These calculated values have been blurred a little, so none is exact.

We report the approximate r²SCAN segregation energy from bulk GaAs for Se replacing As or P at the interface of In0.5Ga0.5P grown on GaAs(001) (0.78×10¹⁴ per cm²) as about -0.17 eV.
Question: For Nb migration by the vacancy mechanism in HfO2 (P21/c, monoclinic, on Hf's site, paired with a vacancy of Hf, charge -3), what is the highest saddle-point energy for solute jumps in approximate r²SCAN? Answer: about 3.3 eV.
Estimated electron injection barrier for the Pt/diamond(111) interface (remark: this method failed its lab check) (approximate r²SCAN with HSE06 band edges): 4.5 eV.
Our approximate HSE estimate of the barrier to long-range migration in three dimensions for Fe hopping between interstitial positions in rhombohedral LaAlO3 (R-3c, No. 167, net charge 0) (remark: At the highest saddle the closed shell isn't the lowest electronic state; If the spin changes on the way, to 2 unpaired electrons, the barrier in r2SCAN could be as low as 1.96 eV; If the spin changes on the way, to 2 unpaired electrons, the barrier in HSE06 could be as low as 1.80 eV) is 2.45 eV.
Entry for In substituting for Ge or Si at the Si0.5Ge0.5/Si(111) heterointerface (1.95×10¹⁴ per cm²) (remark: the alloy is an ordered stand-in): approximate r²SCAN segregation energy from bulk Si0.5Ge0.5 = 0.01 eV.
Density functional theory with approximate r²SCAN (VASP, relaxed) puts the energy change on segregation from the bulk for Sb_Si at the a-Ti0.50Si0.50/Si contact (plane 4, site 4, 4 Si neighbours, sample 1) at -0.2 eV.
The approximate r²SCAN+rVV10 with HSE06 band edges data give the ΔEv (bottom layer relative to the top layer) for 1L-MgI2/1L-HfS2 (remark: this method failed a lab check: barrier for holes) as -0.56 eV.
Going by approximate r²SCAN, the lowest energy found at a separation of 4.36 Å relative to the nearest-neighbor pair (charge state -1) for Be on Si's site next to P on Si's site in 4H-SiC (P63mc) should be about 0.4 eV.
In the approximate r²SCAN+rVV10 with HSE06 band edges description of Ba2ZnO3(001) [C2/c] on BaTiO3(100) [P4mm], the ΔEc (film relative to the substrate) is about 0.56 eV.
For the complex binding energy for neutral pair from neutral constituents (positive = bound) of a P monovacancy adjacent to H at an interstitial site in zinc-blende GaP (F-43m, No. 216) (remark: v_P–H_i can rearrange into a lower defect; v_P can rearrange into a lower defect), approximate HSE yields about 2.5 eV.
The predicted complex binding energy for Ga(Zn)^{+1} + N(O)^{+3} ⇌ (Ga(Zn)-N(O))^{+4} (positive = bound) for Ga on the Zn site adjacent to N replacing O in InGaZnO4 (P2/m, No. 10, an ordered alloy) (remark: Ga_Zn–N_O(+4) may not be converged; the host may rearrange around N_O(+3); N_O(+3) may not be converged), using approximate PBE0, is about -0.99 eV.
The approximate HSE value of the metastable (-4/-5) defect level below the bottom of the conduction band for Ta on Hf's site next to interstitial H in HfZrO4 (Pc, an ordered alloy) (remark: some electrons of Ta_Hf–H_i(-5) may be the host's own; Ta_Hf–H_i(-5) may not be converged) is about 0.8 eV.
The approximate r²SCAN+rVV10 with HSE06 band edges functional places the ΔEc (top layer relative to the bottom layer) for 1L-CdPSe3/1L-BiTeBr at about 1.2 eV.
The value we adopt for the approximate r²SCAN lowest energy found at a separation of 4.51 Å relative to the nearest-neighbor pair (charge state +2) of Sn replacing Ga adjacent to Sn replacing Ga in InGaZnO4 (P2/m, No. 10, an ordered alloy) is -0.22 eV.
